Neural-network predictions for materials that may not exist (not calculations).

Crystal & Symmetry & Theory & Electron effective mass m* [m_e] \\
\hline
F5 In2 Y1 & C2/c, #15 & ML-r2SCAN & 0.6 \\
Ra2ScNbO6 & P3m1 & ML-r2SCAN & 1.0 \\
CaSn2N2 & R-3m & ML-r2SCAN & 0.5 \\
Mn2GeSi4O12 & P-1 & ML-r2SCAN+U+rVV10 & 0.5 \\